Machine-learning estimates, not calculations

Compound	Method	Remark	Work of separation W<sub>sep</sub> [J m-2]
Ca<sub>3</sub>PN(100) (Pm-3m)/BP(110) (F-43m) junction	ML-estimated r2SCAN+rVV10	-	1.6
K<sub>2</sub>HgO<sub>2</sub>(001) (I4/mmm)/BaSrTi<sub>2</sub>O<sub>6</sub>(110) (I4mm) [perovskite (100)] junction	ML-estimated r2SCAN+rVV10	-	1.9
Rb<sub>2</sub>S(110) (Fm-3m)/MgCl<sub>2</sub>(0001) (P-3m1) junction	ML-estimated r2SCAN+rVV10	-	0.2
K(110) (Im-3m)/Lu<sub>2</sub>WO<sub>6</sub>(001) (P2/c) junction	ML-estimated r2SCAN+rVV10	this method failed a lab check: work of separation	1
P63/mmc Ho(10-10) on Pm-3m ThRh3(110)	ML-estimated r2SCAN+rVV10	-	4.5
Cu(100) (Fm-3m)/TiGe<sub>2</sub>(111) (Fddd) junction	ML-estimated r2SCAN+rVV10	-	2.6
Zn(0001) on Ca-terminated CaTiO<sub>3</sub>(010) (orthorhombic perovskite structure)	ML-estimated r2SCAN+rVV10	this method failed a lab check: a work of adhesion's change between two substrates	0.7
BaSnO<sub>3</sub>(100) (Pm-3m)/KMgH<sub>3</sub>(110) (Pm-3m) junction	ML-estimated r2SCAN+rVV10	-	1.3
Ag<sub>2</sub>BaS<sub>2</sub>(10-11) (P-3m1)/LaBr<sub>3</sub>(10-10) (P6<sub>3</sub>/m) junction	ML-estimated r2SCAN+rVV10	-	0.3
Im-3m Li(110) on Pmna PdP2O6(010)	ML-estimated r2SCAN+rVV10	this method failed a lab check: work of separation	2
Tc(0001) (P6<sub>3</sub>/mmc)/TiC(100) (Fm-3m) junction	ML-estimated r2SCAN+rVV10	-	3.8
Pm-3m SmRh(100) on Cmc21 Bi2SiO5(100)	ML-estimated r2SCAN+rVV10	this method failed a lab check: work of separation	3.1
Pt<sub>3</sub>Si(10-1) (C2/m)/Pd<sub>3</sub>B(001) (Pnma) junction	ML-estimated r2SCAN+rVV10	-	3.6
SrH<sub>2</sub>(100) (Pnma)/RbLaO<sub>2</sub>(10-14) (R-3m) junction	ML-estimated r2SCAN+rVV10	-	0.7
TaB(111) (Cmcm)/Ta<sub>2</sub>O<sub>5</sub>(100) (C2/c) junction	ML-estimated r2SCAN+rVV10	this method failed a lab check: work of separation	2.1
Pm-3m NdZn(100) on Pnma HfSi(210)	ML-estimated r2SCAN+rVV10	-	2.5